Na3Li2Fe5F20 (space group I4/mcm) was studied in ML-HSE06, where its R (below Eg) equals 0.0406. La3AuGeS7 (space group P63) was studied in ML-HSE06, where its R (below Eg) equals 0.193.